Estimates, from a fitted model

For each compound: ML-estimated stiffness coefficient C12 [GPa]; ML-estimated rigidity modulus [GPa]
IrS2O8 | 26 22.8
V7AlMn3O22 | 62 35.6
Rb3HgGe3Br11 | 8 6.3
Os0.44Re0.56 | 260 222
IrW6 | 190 156
CaO2 | 69 56
Ce0.93Nd0.07O1.975 | 110 81
AgBiBr6Rb2 | 18 8.2
Pd0.8Y0.2 | 120 54
Mn1.92Ta1.08 | 23 108
Sr0.03Ca0.09Fe0.47Si3Al1.98Mn2.43O12 (Ia-3d) | 110 97
Nb3CaCl13F4 | 7.8 7.8
MnV22 | 120 46.0
Si1.737Pb0.193Ni1.04 | 120 61
Mn2.43Fe0.47Ca0.12Al1.98Si1.8Ge1.2O12 | 110 84
Ta0.85W0.15 | 160 80
CaGeRu2 | 90 66
Fe5La3O12 | 110 59
Pt3Mo3Ti2 | 180 89
SrAg4 | 44 20.4
BaNa0.4Li0.6F3 | 38 38.3
Au4C3 | 75 27.3
CaN2O4.8S1.2 | 32 17.8
PdCo2Al | 150 67